ML estimates (not calculations)

compound, theory, remark, unrelaxed interfacial separation energy per unit area [J m-2]
RhAu on amorphous HfSiO4, ML-r2SCAN meta-GGA, a learned potential made the glass, 0.37
crystalline NbYC2 in contact with a-HfO2, ML-r2SCAN meta-GGA, a learned potential made the glass, 2.49
SnTl in contact with a-HfO2, ML-r2SCAN meta-GGA, a learned potential made the glass, 0.28
SbSi3 in contact with a-HfO2, ML-r2SCAN meta-GGA, a learned potential made the glass, 1.38
crystalline SiLa in contact with a-Al2O3, ML-r2SCAN meta-GGA, a learned potential made the glass, 2.51
Be3Hf on amorphous HfO2, ML-r2SCAN meta-GGA, a learned potential made the glass, 3.53
"crystalline W3Zn in contact with a-Al2O3, with 4.5 interfacial O atoms per nm²", ML-r2SCAN meta-GGA, a learned potential made the glass, 2.18
RuIr in contact with a-HfO2, ML-r2SCAN meta-GGA, a learned potential made the glass, 2.10
Nb3Hf on amorphous ZrO2 with 4.5 O/nm² between them, ML-r2SCAN meta-GGA, a learned potential made the glass, 3.51
MnNb on amorphous HfSiO4, ML-r2SCAN meta-GGA, a learned potential made the glass, 1.92
NbIr in contact with a-ZrO2, ML-r2SCAN meta-GGA, a learned potential made the glass, 3.50
"crystalline Hf3Pt in contact with a-ZrO2, with 4.5 interfacial O atoms per nm²", ML-r2SCAN meta-GGA, a learned potential made the glass, 4.30
"crystalline Hf3Ti in contact with a-Al2O3, with 2 interfacial O atoms per nm²", ML-r2SCAN meta-GGA, a learned potential made the glass, 3.51
crystalline Ta3ZrC4 on amorphous ZrO2, ML-r2SCAN meta-GGA, a learned potential made the glass, 2.07
La3Hf in contact with a-ZrO2, ML-r2SCAN meta-GGA, a learned potential made the glass, 3.84
"largely disordered NGa in contact with a-HfO2, with 4.5 interfacial O atoms per nm²", ML-r2SCAN meta-GGA, a learned potential made the glass, 3.66
Mn3Pt on amorphous HfO2, ML-r2SCAN meta-GGA, a learned potential made the glass, 2.38
Ir3Nb in contact with a-HfSiO4, ML-r2SCAN meta-GGA, a learned potential made the glass, 1.44
"crystalline W3AuN4 in contact with a-HfO2, with 4.5 interfacial O atoms per nm²", ML-r2SCAN meta-GGA, a learned potential made the glass, 3.81
AlSn in contact with a-HfO2, ML-r2SCAN meta-GGA, a learned potential made the glass, 1.55
"crystalline W3HfN4 in contact with a-HfSiO4, with 4.5 interfacial O atoms per nm²", ML-r2SCAN meta-GGA, a learned potential made the glass, 2.96
"crystalline Zn in contact with a-Al2O3, with 7 interfacial O atoms per nm²", ML-r2SCAN meta-GGA, a learned potential made the glass, 2.82
"largely disordered Ca in contact with a-Al2O3, with 2 interfacial O atoms per nm²", ML-r2SCAN meta-GGA, a learned potential made the glass, 3.14
Al3Si in contact with a-ZrO2, ML-r2SCAN meta-GGA, a learned potential made the glass, 2.27
Pt3Nb in contact with a-Al2O3, ML-r2SCAN meta-GGA, a learned potential made the glass, 1.69
Be3Ti on amorphous HfSiO4, ML-r2SCAN meta-GGA, a learned potential made the glass, 2.48
Ru3Zr in contact with a-HfO2, ML-r2SCAN meta-GGA, a learned potential made the glass, 2.96
crystalline SiWN2 on amorphous Al2O3 with 7 O/nm² between them, ML-r2SCAN meta-GGA, a learned potential made the glass, 3.52
CuMo on amorphous ZrO2 with 4.5 O/nm² between them, ML-r2SCAN meta-GGA, a learned potential made the glass, 2.83
"RuY in contact with a-HfSiO4, with 7 interfacial O atoms per nm²", ML-r2SCAN meta-GGA, a learned potential made the glass, 2.27
crystalline MoV on amorphous HfO2, ML-r2SCAN meta-GGA, a learned potential made the glass, 2.90
Pd3Y in contact with a-ZrO2, ML-r2SCAN meta-GGA, a learned potential made the glass, 2.37